To the reader: each result here is what a machine-learned model estimates the named functional would give, not a calculation or measurement. Some random noise has been added.

If ML-r2SCAN is used for the Sb_Ge substitutional defect at an interface site in the RhGe/Ge(001) stack (remark: an idealized interface), the resulting interface segregation energy is about -1.15 eV.
Within the ML-r2SCAN approximation, the bulk-to-interface transfer energy (dopant energy at the best interface site minus that in the semiconductor) for the Sn-on-Si substitution at the junction of V2B3 (relaxed from COD 1510956) and Si(001) (remark: an idealized interface) takes the value -0.9 eV.
The ML-r2SCAN data give the interface segregation energy (referenced to the dopant inside the semiconductor, negative if the best interface site attracts it) for the F interstitial at the interface of Yb (fcc) on Si(001) (remark: an idealized interface) as about -3.6 eV.
Going by ML-r2SCAN, the segregation energy (best interface site versus semiconductor bulk, negative values favour pile-up) for Zr at an interstitial site at the interface of ZrGe2 on Ge(001) (remark: an idealized interface) should be -3.3 eV.
The ML-r2SCAN data give the bulk-to-interface transfer energy (dopant energy at the best interface site minus that in the semiconductor) for an extra Ti atom between lattice sites at the boundary between Si(001) and a film of amorphous Lu0.8Ti0.2O1.6 (remark: an idealized interface; a learned potential made the glass) as -1.1 eV.
The short answer is that the ML-r2SCAN best-site segregation energy (interface minus semiconductor interior) for the Mo/SiGe(001) heterointerface hosting substitutional As on the Si site (remark: an idealized interface) is about -1.2 eV.
For reference, the ML-r2SCAN segregation energy per dopant atom for interstitial Ta at the interface that Si(001) forms with Bi (remark: an idealized interface) is about -0.4 eV.
The ML-r2SCAN result for the interfacial segregation energy (energy at the preferred interface site, taking the semiconductor interior as zero) of a single Cr interstitial in the interfacial region of V3B2/Si(111) (remark: an idealized interface) is -3.5 eV.
Turning to Co at an interstitial site at the HfN (rock salt)/Si(001) interface (remark: an idealized interface), the ML-r2SCAN minimum segregation energy (interface minus semiconductor interior, at the most favourable site) amounts to -1.6 eV.
[ML-r2SCAN] The best-site segregation energy (interface minus semiconductor interior) for In occupying one Ge site at the junction of V3Ge (relaxed from COD 1538974) and Ge(110) (remark: an idealized interface) is -0.6 eV.
[ML-r2SCAN] The dopant segregation energy for Ge substituting for Si placed at the amorphous Si0.9Ge0.1O2-on-Si(001) interface (remark: an idealized interface; a learned potential made the glass) is -0.12 eV.
